Surrogate-model predictions

alpha-Al2O3, complex of a substitutional F impurity at the O site and a substitutional P impurity at the Al site
functional: surrogate DFT-HSE06
binding energy (positive if they attract) (Fermi level at the conduction band's bottom): 3.1 eV

Si, complex of interstitial Co and interstitial Mn
functional: surrogate DFT-HSE06
binding energy (positive if they attract) (between neutral defects): 0.75 eV

monoclinic HfO2, complex of a substitutional P impurity at the Hf site and a substitutional Sr impurity at the Hf site
functional: surrogate DFT-HSE06
binding energy (positive if they attract) (P_Hf(-1) + Sr_Hf(-2) → P_Hf–Sr_Hf(-3)): 0.24 eV

AlN, complex of a substitutional Cd impurity at the Al site and interstitial C
functional: ML-predicted DFT-HSE06
binding energy (positive if they attract) (Cd_Al(-1) + C_i(-1) → Cd_Al–C_i(-2)): -0.09 eV